Task: estimate the ML-HSE06 result for tetragonal ordered LiI0.75Br0.25 in I-42m, tetragonal.
Answer: estimated band gap 5.4 eV

Task: estimate the ML-HSE06 result for trigonal CrLa2N3 in P-3m1, trigonal.
Answer: estimated band gap 0.1 eV

Task: estimate the ML-HSE06 result for rhombohedral InO14Pd4Sr4Y in R-3c, rhombohedral.
Answer: estimated band gap 0.3 eV

Q: What does ML-DD-r²SCANH give for monoclinic CaO3Sn in P21, monoclinic?
A: The estimated band gap is 5.2 eV.

Q: What does ML-HSE06 give for orthorhombic Al2Te4TiTl in I222, orthorhombic?
A: The estimated band gap is 1.3 eV.

Q: What does ML-HSE06 give for tetragonal BaO15Zr7 in I4/m, tetragonal?
A: The estimated band gap is 5.4 eV.

Task: estimate the ML-HSE06 result for monoclinic Cl7Na3Sn in Cm, monoclinic.
Answer: estimated band gap 4.0 eV

Q: What does ML-HSE06 give for monoclinic Cs14Hf4PSe17 in C2, monoclinic?
A: The estimated band gap is 1.2 eV.

Q: What does ML-HSE06 give for C20H34N2NiTe4P2S4 in P-1?
A: The estimated band gap is 2.5 eV.

Task: estimate the ML-HSE06+D3 result for FeSBr in P3m1.
Answer: estimated band gap 1.6 eV

Q: What does ML-HSE06 give for orthorhombic KSe2Y in P212121, orthorhombic?
A: The estimated band gap is 2.8 eV.

Task: estimate the ML-HSE06 result for monoclinic CaMnO6Sr2 in Pm, monoclinic.
Answer: estimated band gap 0.7 eV

Task: estimate the ML-HSE06 result for tetragonal Mg2NNi4 in I41/amd, tetragonal.
Answer: estimated band gap 0.0 eV

Task: estimate the ML-HSE06 result for monoclinic AgMgSnZn in Cm, monoclinic.
Answer: estimated band gap 0.0 eV

Task: estimate the ML-HSEsol result for Hf2TaBi in P4/nmm.
Answer: estimated band gap 0.0 eV

Q: What does ML-HSE06 give for monoclinic K3Nb2S11 in P21/c, monoclinic?
A: The estimated band gap is 2.4 eV.

Q: What does ML-HSE06 give for rhombohedral Bi3O15PaTh4 in R3m, rhombohedral?
A: The estimated band gap is 3.7 eV.

Task: estimate the ML-HSE06 result for Be2AlGaO5 in P21/c.
Answer: estimated band gap 6.4 eV

Task: estimate the ML-HSE06 result for hexagonal AuN3Y4 in P63/mmc, hexagonal.
Answer: estimated band gap 0.0 eV

Q: What does ML-G0W0 with spin-orbit coupling give for triclinic CO7Sc2Si in P-1, triclinic?
A: The estimated band gap is 7.1 eV.

Q: What does ML-HSE06 give for triclinic Cr3F27Rh2Sn3Zn in P-1, triclinic?
A: The estimated band gap is 2.8 eV.

Q: What does ML-HSE06 give for orthorhombic AuKNpS3 in Cmcm, orthorhombic?
A: The estimated band gap is 1.9 eV.

Q: What does ML-HSE06 give for orthorhombic AgCr4Se8Zn in Pmmm, orthorhombic?
A: The estimated band gap is 0.0 eV.

Q: What does ML-HSE06 give for monoclinic CaN2Sn in P21/c, monoclinic?
A: The estimated band gap is 2.2 eV.

Q: What does ML-HSE06 give for monoclinic Cs2F4NpO2 in C2/m, monoclinic?
A: The estimated band gap is 4.2 eV.

Q: What does ML-G0W0 with spin-orbit coupling give for rhombohedral ordered CdTe0.8Se0.2 in R3m, rhombohedral?
A: The estimated band gap is 1.2 eV.

Q: What does ML-HSE06 give for monoclinic O9Ra5Sn2 in C2/m, monoclinic?
A: The estimated band gap is 3.7 eV.

Q: What does ML-HSE06 give for rhombohedral Ag3O38P9Pb2Sn6 in R-3, rhombohedral?
A: The estimated band gap is 4.2 eV.

Q: What does ML-DD-RSH-CAM with spin-orbit coupling give for Ba2BiScO6 in P21?
A: The estimated band gap is 4.3 eV.

Q: What does ML-HSE06 give for Fe3AlS6 in P3?
A: The estimated band gap is 1.2 eV.

Q: What does ML-HSE06 give for triclinic Br3Ce2Gd2O4 in P-1, triclinic?
A: The estimated band gap is 1.1 eV.

Q: What does ML-HSE06 give for K2AlP2S7 in C2/m?
A: The estimated band gap is 3.4 eV.